In place of calculations or measurements, all entries below give a machine-learned model's estimate of what the named method would yield. Some random noise has been added.

Density functional theory with ML-estimated HSE06 puts the pair binding energy (neutral charge states, negative if unbound) for Au on the Ga sublattice and N at a site normally held by O in adjacent positions in the Ga2O3 (C2/m) lattice at 0.96 eV.
Entry for one Bi atom in place of a host O atom in the first coordination shell of a single Fe interstitial in In2O3: ML-estimated HSE06 neutral binding energy (referenced to the two isolated neutral defects, positive if pairing is favoured) = about 0.64 eV.
As for a pair of adjacent defects in rhombohedral LaAlO3 comprising Br at a site normally held by O and an extra B atom between lattice sites (remark: all defects neutral), the binding energy with ML-estimated HSE06 comes out at -0.27 eV.
Here the pair stabilization energy (energy saved by combining two neutral defects into a neutral complex) for a pair of adjacent defects in ZnS (F-43m) comprising H at a site normally held by S and substitutional P on the Zn site is given by ML-estimated HSE06 as 3.3 eV.
If ML-estimated HSE06 is used for SrTiO3 (I4/mcm) with interstitial Cu sitting right next to an interstitial Fe atom (remark: all defects neutral), the resulting defect-defect binding energy is 0.4 eV.
If ML-estimated HSE06 is used for an extra Pd atom between lattice sites and a single B interstitial in adjacent positions in the Cu2O (Pn-3m) lattice, the resulting pairing energy (isolated neutral defects minus neutral pair, positive if bound) is 3.0 eV.
Q: What is the ML-estimated HSE06 neutral-pair binding energy (positive when the pair is more stable than its separate neutral parts) for the nearest-neighbour configuration of the Ag_i defect and W at an interstitial site in bulk 2H-WSe2? A: 0.59 eV.
For a system consisting of a pair of adjacent defects in In2O3 comprising one Li atom in place of a host In atom and substitutional La on the In site, the ML-estimated HSE06 neutral binding energy (referenced to the two isolated neutral defects, positive if pairing is favoured) is 0.7 eV.
Based on ML-estimated HSE06, the defect binding energy (pair and separate parts all uncharged, positive means bound) for the first-neighbour pair formed by Ru at a site normally held by La and Ti at a site normally held by La in hexagonal La2O3 is estimated at about 1.4 eV.
Method: ML-estimated HSE06; property: binding energy (neutral pair relative to its separate neutral parts, positive if bound); structure: the Mo adatom and the Ni adatom on neighbouring sites in monolayer MoTe2; value: 2.04 eV.
For the first-neighbour pair formed by one Sb atom in place of a host Sc atom and As at a site normally held by O in bixbyite Sc2O3, ML-estimated HSE06 gives the pair binding energy (energy of the isolated neutral defects minus that of the neutral pair) as 3.4 eV.
Q: What is the ML-estimated HSE06 neutral-pair binding energy for vanadium substituting for Si and F on the C sublattice in adjacent positions in the SiC (F-43m) lattice? A: about 1.7 eV.
The ML-estimated HSE06 result for the complex binding energy (sum of the two neutral formation energies minus that of the neutral pair) of a single Cu interstitial and Bi substituting for O side by side in Al2O3 (R-3c) is 3.94 eV.
The binding energy that ML-estimated HSE06 assigns to Ge substituting for Zn in the first coordination shell of a single Co interstitial in ZnSe (F-43m) (remark: all defects neutral) is about 1.4 eV.
Question: For Be substituting for B adjacent to Cl on the N sublattice in cubic BN, what is the pair stabilization energy (energy saved by combining two neutral defects into a neutral complex) in ML-estimated HSE06? Answer: about 6.0 eV.
Note that the ML-estimated HSE06 pair binding energy for W at an interstitial site and Ti at an interstitial site on neighbouring sites in bulk 2H-WS2 (remark: all defects neutral) is 1.2 eV.
Note that the ML-estimated HSE06 complex binding energy (sum of the two neutral formation energies minus that of the neutral pair) for Ca on the Zn sublattice as a nearest neighbour of one Te atom in place of a host O atom in ZnO (P63mc) is about -0.16 eV.
[ML-estimated HSE06] The complex binding energy (sum of the two neutral formation energies minus that of the neutral pair) for cuprite Cu2O containing C at a site normally held by Cu and the Zn interstitial as nearest neighbours is 1.5 eV.
